Estimates, from a fitted model

Columns: ML-estimated resistivity ρ [μΩ cm]; ML-estimated bulk modulus [GPa]; ML-estimated atomic volume Ω [Å³]; ML-estimated thermal conductivity [W/m·K]
Cr2ZnC is 67, 170, 11.2, 12
ErSn1.17Ge0.83 is 39.8, 72, 23, 20
AgV2S4 is 618, 90, 17.8, 1.2
IrIn2 is 31.0, 120, 20, 26
Pt0.04Tm0.4Pd0.6Te2 is 71, 49, 27, 10
NaNi2Se2 is 221, 48, 18.2, 4.8
YNi2B2V is 55, 180, 12.0, 18
V4Sn5 is 223, 100, 18.6, 2.8
SiNi0.9Pd0.1Pt is 136, 210, 12.9, 7.2
Sr3Ge13Rh4 is 127, 90, 19.5, 7.6
LuMn3B2 is 73, 160, 11.8, 11
Tb4.75Sm0.25Pd2Co2 is 115, 72, 22, 1.6
Ti3GaC2 MAX phase is 33.0, 170, 12.5, 30
TbP2Ru2 is 52, 140, 15.5, 19
Zr2Cd is 41.1, 90, 22, 21
LaZn3Fe2 is 93, 80, 17.3, 10
BaMgIn (Pnma) is 125, 28, 33, 3.3
BiOs is 103, 120, 21, 12
ErFe2Ge1.6Si0.4 is 240, 120, 15.8, 6.4
Co2CuSe4 is 272, 100, 17.5, 3.8
CeTe6 is 94, 30, 33, 7.3
BaFe2Al8.95Sn0.05 is 151, 76, 18.2, 5.6
Pr5MnPb3 is 242, 55, 30, 1.1
CeIr3Co is 76, 210, 16.4, 10